At the ML-r2SCAN+rVV10 with HSE06 band edges level, Co(0001) on a rutile-type SiO2(110) substrate shows a barrier height ΦBn of 3.74 eV. At the ML-r2SCAN with HSE06 band edges level, diamond(110) covered by Hf5Si3 (remark: this method failed a lab check) shows a barrier height ΦBn of 4.31 eV.